# Values estimated by a neural network for known or invented materials

Sn₄Ni₅Cd₃Sb₃ [No. 115] by ML-DFT-r2SCAN => Debye characteristic temperature 239 K